# Neural-network predictions

- C24H27NO6 (space group P1, #1), N/H site exchange, charge: 0: ML-DFT (r2SCAN) E_f (close antisite pair) 0.3 eV
- BiY3(LaO3)4 (space group R32): ML-DFT (r2SCAN) shear modulus G 44 GPa
- ErBi on InP(001): ML-DFT (r2SCAN) interfacial energy σ -0.3 J/m^2
- Bi2VS6 (space group C2/m), (100) surface, from the bulk band edges: ML-hybrid DFT (HSE06) ionization potential (IP) 5.9 eV